Machine-learning estimates (not first-principles results).

LiCd2GaTe4 [I-42m], neutral tellurium monovacancy (V_{Te}), μ_Te at the Te-rich limit / ML-r²SCAN+rVV10 / E_f (unrelaxed) 3.76 eV